{"compound": "amorphous Si85Ti10Ta5 oxide", "method": "an ML model of a learned potential", "density [g/cm³]": 2.49}
{"compound": "amorphous Al53Si47 oxynitride with 34% N", "method": "an ML model of a learned potential", "density [g/cm³]": 2.81}